{"compound": "Y2RhGe3", "space_group": "Pmm2", "method": "ML-r²SCAN", "DOS at EF with SOC [per eV per atom]": 0.43}
{"compound": "NiSn4", "space_group": "P4/mmm", "method": "ML-r²SCAN", "B/G ratio": 2.4}